Surrogate-model predictions

Crystal & Space group & Case & Method & Remark & Result \\
\hline
monoclinic HfO2 & P2_1/c & Li_i-Cu_i complex & ML-estimated HSE06 hybrid DFT & shallow levels aren't counted & triple donor level (2+/3+) above Ev 2.11 eV \\
sapphire (Al2O3) & - & H_i-Li_Al complex & ML-HSE06 hybrid DFT & shallow levels aren't counted & transition level (3-/-) above Ev 6.66 eV \\
CuAu-I ordered InGaAs2 & P-4m2 & vacancy of In next to a vacancy of In, an ordered alloy & surrogate HSE06 hybrid DFT & shallow levels aren't counted & acceptor level (-/0) above Ev 0.24 eV \\
4H-SiC & - & H_i-Te_C complex & ML-HSE06 hybrid DFT & shallow levels aren't counted & transition level (-/+) above Ev 2.97 eV \\
diamond cubic Si & Fd-3m & Lu on Si's site next to Zn on Si's site & ML-predicted HSE06 hybrid DFT & shallow levels aren't counted & acceptor level (-/0) above Ev 0.53 eV \\
wurtzite GaN & P63mc & Zr on Ga's site next to interstitial Co & ML-predicted HSE06 hybrid DFT & shallow levels aren't counted & double donor level (+/2+) above Ev 3.05 eV \\
zinc-blende AlAs & F-43m & Na on Al's site next to Ti on Al's site & estimated HSE06 hybrid DFT & shallow levels aren't counted & donor level (0/+) above Ev 0.2 eV \\
zircon (ZrSiO4) & - & Sc_Zr-Ca_Si complex & ML-estimated HSE06 hybrid DFT & shallow levels aren't counted & double acceptor level (2-/-) above Ev 2.24 eV \\
low quartz (SiO2) & - & Y_Si-Lu_Si complex & ML-HSE06 hybrid DFT & shallow levels aren't counted & double acceptor level (2-/-) above Ev 3.59 eV \\
β-Si3N4 & - & Na_i-Fe_Si complex & estimated HSE06 hybrid DFT & shallow levels aren't counted & transition level (3-/-) above Ev 5.72 eV \\
β-Ga2O3 & C2/m & Ta on Ga's site next to interstitial Cr & ML-HSE06 hybrid DFT & shallow levels aren't counted & double donor level (+/2+) above Ev 3.33 eV \\
α-quartz GeO2 & - & C_O-C_O complex & ML-predicted HSE06 hybrid DFT & shallow levels aren't counted & triple donor level (2+/3+) above Ev 0.29 eV \\
AlN & - & O_N-Ba_Al complex & ML-estimated HSE06 hybrid DFT & shallow levels aren't counted & double donor level (+/2+) above Ev 0.47 eV \\
zinc-blende ZnTe & - & complex of a Li interstitial defect and substitutional B on the Zn site & surrogate HSE06 hybrid DFT & shallow levels aren't counted & transition level (0/2+) above Ev 1.58 eV \\
diamond (C) & - & N_C-F_C complex & surrogate HSE06 hybrid DFT & shallow levels aren't counted & double acceptor level (2-/-) above Ev 4.84 eV \\
cubic Y2O3 & Ia-3 & Ti_Y-Fe_Y complex & estimated HSE06 hybrid DFT & shallow levels aren't counted & double acceptor level (2-/-) above Ev 5.13 eV \\